InB2F9 (#65) by ML-DFT-HSE06 → high-frequency dielectric constant 1.86
CdHBr (P4/nmm) by ML-DFT-HSE06 → high-frequency dielectric constant 4.25
Ga4GeO8 (P43212) by ML-DFT-r2SCAN → high-frequency dielectric constant ε∞ (r2SCAN) 3.69
TlInBr3 (#14) by ML-r²SCAN+rVV10 and HSE06 → high-frequency dielectric constant 4.21
BaSnF6 (P-1) by ML-DFT-HSE06 → high-frequency dielectric constant 2.28
Ca3Y2O5Se (#123) by ML-DFT-r2SCAN → high-frequency dielectric constant 4.23
Tl2TiS3 (#11) by ML-r²SCAN and r²SCAN+rVV10 → high-frequency dielectric constant 9.9
Li5Pr4Si4O16F (I-4) by ML-DFT-HSE06 → high-frequency dielectric constant 3.03
Sr2La3Si3O12F (#127) by ML-DFT-HSE06 → high-frequency dielectric constant 3.15
Ag2BeSnS4 (I-4) by ML-DFT-r2SCAN → high-frequency dielectric constant ε∞ (r2SCAN) 6.66
Gd2MgGeO6 (#148) by ML-DFT-r2SCAN → high-frequency dielectric constant ε∞ (r2SCAN) 4.16
Sn(SO3)2 (P21/c) by ML-DFT-r2SCAN → high-frequency dielectric constant 3.06
KHgCl3 (#178) by ML-r²SCAN+rVV10 and HSE06 → high-frequency dielectric constant 3.06
MgNiBaF6 (#11) by ML-r²SCAN+U and HSE06 → high-frequency dielectric constant 2.23
Fr2CoF5 (#61) by ML-DFT-HSE06 → high-frequency dielectric constant 2.46
Cs2Mg2Si4Mo2O17 (#13) by ML-DFT-HSE06 → high-frequency dielectric constant 2.87
Na4CdGe2Se6 (#36) by ML-DFT-r2SCAN → high-frequency dielectric constant 5.47
YIrW3O12 (#148) by ML-DFT-r2SCAN → high-frequency dielectric constant 3.45
KScP2O7 (#160) by ML-DFT-r2SCAN → high-frequency dielectric constant 2.63
H5C3S3N3O2 (#115) by ML-DFT-r2SCAN → high-frequency dielectric constant 3.15
CaMn(BO3)2 (#148) by ML-r²SCAN+U and HSE06 → high-frequency dielectric constant 3.99
Bi7Ti16SbO44 (#1) by ML-DFT-HSE06 → high-frequency dielectric constant 5.35
Co2(CO3)Cl2 (#11) by ML-DFT-r2SCAN → high-frequency dielectric constant ε∞ (r2SCAN) 3.49
SrAcScO4 (#107) by ML-r²SCANh → high-frequency dielectric constant 3.97